1. tetragonal Y2BiO2(103)/orthorhombic Ag2O3(010): ML-r2SCAN+rVV10 (remark: this method failed a lab check) ideal work of separation (W_sep) 4.38 J m⁻²
2. cubic ScAl3(111)/cubic BAs(111)B, lattice match 2: ML-r2SCAN+rVV10 (remark: this method failed a lab check) ideal work of separation (W_sep) 1.99 J m⁻²
3. cubic PtP2(110)/orthorhombic OsP2(010): ML-r2SCAN+rVV10 (remark: this method failed a lab check) ideal work of separation (W_sep) 2.33 J m⁻²
4. β-K2SO4(100)/hexagonal LiO(11-20): ML-r2SCAN+rVV10 (remark: this method failed a lab check) ideal work of separation (W_sep) 0.63 J m⁻²
5. R-3m RbNdS2(0001) on P4mm BaTiO3(110): ML-r2SCAN+rVV10 (remark: this method failed a lab check) ideal work of separation (W_sep) 0.31 J m⁻²
6. trigonal HfTe2(0001)/monoclinic MgGeO3(110), lattice match 2: ML-r2SCAN+rVV10 (remark: this method failed a lab check) ideal work of separation (W_sep) 0.26 J m⁻²
7. cubic CeO2(110)/orthorhombic W2C(101): ML-r2SCAN+rVV10 (remark: this method failed a lab check) ideal work of separation (W_sep) 3.07 J m⁻²
8. Fd-3m HfW2(110) on R-3m CuCrO2(11-20): ML-r2SCAN+rVV10 (remark: this method failed a lab check) ideal work of separation (W_sep) 3.36 J m⁻²
9. P63/mmc MoS2(0001) on Fm-3m CoSi2(111): ML-r2SCAN+rVV10 (remark: this method failed a lab check) ideal work of separation (W_sep) 0.40 J m⁻²
10. InSe(0001) (P63/mmc)/orthorhombic Zn2SnO4(001) [spinel (100)]: ML-r2SCAN+rVV10 (remark: this method failed a lab check) ideal work of separation (W_sep) 0.46 J m⁻²
11. Fm-3m HoS(100) on Fd-3m MgAl2O4(100), fit 2: ML-r2SCAN+rVV10 (remark: this method failed a lab check) ideal work of separation (W_sep) 2.08 J m⁻²
12. C15 ZrW2(111)/TiO2(101) (P42/mnm): ML-r2SCAN+rVV10 (remark: this method failed a lab check) ideal work of separation (W_sep) 3.33 J m⁻²